{"formula": "La2Si2O7(011) (P21/c)/InGaO3(11-20) (P63/mmc) heterojunction", "xc": "ML-r²SCAN+rVV10 with HSE06 band edges", "ΔE_v (La2Si2O7 relative to InGaO3) [eV]": -0.13}
{"formula": "interface between Ti0.8P0.2O2.1 and GaN", "xc": "ML-r²SCAN with hybrid band edges", "remark": "a learned potential made the glass; this method failed a lab check", "ΔE_c (Ti0.8P0.2O2.1 relative to GaN) [eV]": 1.01}